Machine-learning estimates for materials that may not exist

ML-PBEsol run on SrPt5 (P6/mmm), (30-31) surface finished: surface energy = 1.78 J/m2